{"compound": "Nb6Cu7", "space_group": "R-3m", "method": "ML-r²SCAN", "vibrational zero-point energy [meV atom⁻¹]": 33}
{"compound": "MgRuPtAl", "space_group": "F-43m, no. 216", "method": "ML-r²SCAN", "density [g/cc]": 10}
{"compound": "YTi2ZnFeP", "space_group": "R3m, no. 160", "method": "ML-r²SCAN", "total solar absorptance of an opaque surface [%]": 47}
{"compound": "Rb2Te2O7", "space_group": "C2, no. 5", "method": "ML-r2SCAN+U", "estimated E_g^dir [eV]": 2.2}
{"compound": "Mg6Ti2Si2PN11", "space_group": "Pmn21, no. 31", "method": "ML-r²SCAN", "average volume per atom [Å³/atom]": 11}
{"compound": "Sr3N2", "space_group": "Ia-3, no. 206", "system": "300 K", "method": "ML-r²SCAN", "C_V [MJ/(m³ K)]": 1.6}
{"compound": "Y3Ta4Cu2Si4Ag", "space_group": "C2/m", "method": "ML-r²SCAN", "imaginary part of the interband dielectric function at 5 eV": 9}
{"compound": "C15 ScNi2 (100)/cubic C (110)", "method": "ML-r2SCAN+rVV10", "shortest interatomic distance across the interface [Å]": 1.9}
{"compound": "MgZr2TeO8", "space_group": "Cmmm, no. 65", "method": "ML-r²SCAN", "estimated volume deformation potential of the band gap a_V [eV]": -6.8}
{"compound": "Tb3LiGeS7", "space_group": "P63", "method": "ML-r²SCAN", "reflectivity below the band gap": 0.19}
{"compound": "TaFe2Be3", "space_group": "P6/mmm, no. 191", "method": "ML-r²SCAN", "ρλ [×10⁻¹⁶ Ω m²]": 15}
{"compound": "Mg6Nb4In3B2Ir3", "space_group": "Cm", "method": "ML-r²SCAN", "average interband ε₂ between 800 and 2500 nm": 31}
{"compound": "interface of HgxMg1−xS (x = 0.25) with GaAs on a (001) GaAs substrate", "method": "ML-HSE06 + spin-orbit coupling", "estimated band gap of GaAs [eV]": 1.3}
{"compound": "Ba5Bi3", "space_group": "P-3m1", "method": "ML-r2SCAN+rVV10", "A^U": 0.7}
{"compound": "Ba2Mg3La4Sn", "space_group": "P-4m2, no. 115", "method": "ML-r²SCAN", "single-crystal elastic constant C12 [GPa]": 18}
{"compound": "CaAl3O4(OH)3", "space_group": "P21/c", "method": "ML-r²SCAN", "single-crystal elastic constant C12 [GPa]": 75}